Crystal & Symmetry & System & Method & Result \\
\hline
Si$_{8}$H$_{14}$O$_{4}$ & P2$_{1}$/c & - & ML-r2SCAN+rVV10 & effective hole mass 2.8 m_e \\
AgNbO$_{3}$ & P-1 & carriers: holes & ML-HSE06 with spin-orbit coupling where it matters, averaged at 300 K, over all directions & avg. m$_{h}$* at the HSE06 level 2.6 m_e \\
Rb2Ga2As2O7 & P-3m1 & - & ML-r2SCAN & effective hole mass 9 m_e \\
(NO$_{2}$)MoOF$_{5}$ & Cm & - & ML-r2SCAN+rVV10 & effective hole mass 22 m_e \\
Ag2GeMgTe3S & Cm & - & ML-r2SCAN+rVV10 & effective hole mass 0.5 m_e \\
LaZrSbO$_{6}$ & P-31c & - & ML-r2SCAN & effective hole mass 4 m_e \\
PbCdO$_{3}$ & R3c & - & ML-r2SCAN & effective hole mass 2.7 m_e \\
ScSi$_{2}$O$_{6}$ & P-1 & - & ML-r2SCAN & effective hole mass 8 m_e \\
FrGdTe2 & R-3m & - & ML-r2SCAN & effective hole mass 0.6 m_e \\
Li$_{3}$B$_{4}$O$_{6}$N & R3 & - & ML-r2SCAN & effective hole mass 4 m_e \\
SrP & P-62m & - & ML-r2SCAN+rVV10 & effective hole mass 0.7 m_e \\
Sn$_{16}$H$_{20}$N$_{10}$O$_{4}$S$_{2}$Zn & P-1 & - & ML-r2SCAN+rVV10 & effective hole mass 2.9 m_e \\
Na2YInSe4 & P2/m & - & ML-r2SCAN & effective hole mass 0.9 m_e \\
Tl$_{2}$ZnPt$_{2}$O$_{6}$ & C2/m & - & ML-r2SCAN & effective hole mass 1.1 m_e \\
Ba$_{2}$SnS$_{5}$ & P2$_{1}$/c & - & ML-r2SCAN+rVV10 & effective hole mass 3 m_e \\
CsNa4Br5 & P-1 & - & ML-r2SCAN+rVV10 & effective hole mass 3.1 m_e \\
Dy$_{2}$CuGe$_{4}$O$_{12}$ & P-1 & - & ML-r2SCAN+U & effective hole mass 10 m_e \\
MgCrBO$_{4}$ & Pnma & - & ML-r2SCAN+U & effective hole mass 6 m_e \\
Y$_{11}$AuF$_{36}$ & P1 & - & ML-r2SCAN & effective hole mass 23 m_e \\
SrGaNbO$_{5}$ & C2/c & - & ML-r2SCAN & effective hole mass 3.1 m_e \\
CaGa$_{2}$S$_{4}$ & Cccm & - & ML-r2SCAN+rVV10 & effective hole mass 0.9 m_e \\
Cr$_{2}$MoO$_{8}$ & Cm & - & ML-r2SCAN+U & effective hole mass 7 m_e \\
MgAl$_{3}$GeN$_{5}$ & P-1 & - & ML-r2SCAN & effective hole mass 2.1 m_e \\
Mn3Be2ZnCo4Pb2O18 & P-1 & - & ML-r2SCAN+U & effective hole mass 4 m_e \\